Estimates, from a fitted model

# ML-estimated atomic volume [Å³]; ML-estimated formation enthalpy per atom [eV atom⁻¹]; ML-estimated Debye temperature [kelvin]; ML-estimated melting point T_m [K]
Os3Cu5 | 12.8 0.17 363 1627
ZnNiGe | 14.1 -0.25 349 977
NaVH3C2N3O4 | 10.9 -1.06 366 653
Ni7CsB3O12 | 11.0 -1.77 473 1768
BiHoO3 | 15.1 -2.54 288 1692
AlYTe3 | 33 -1.11 178 1267
MnLiCaO4 | 11.6 -2.34 520 1436
Cd2CuP1.98As0.02O8 | 12.5 -2.03 389 1369
Ta7BCl12 | 22 -1.32 186 996
(AsH4)2Cr2O7 | 10.5 -1.16 371 803
VP4HO12 | 12.2 -2.33 443 991
(CH3PH3)3Bi2I9 | 20 -0.21 146 524
Tl0.9024K0.0376Cu3Se3 | 21 -0.24 170 873
MgFeV2O7 | 12.7 -2.39 486 1467
cubic PtCuP6 (Im-3) | 17.0 -0.37 442 1244
PtZn2Br2O3 | 18.2 -1.09 218 1125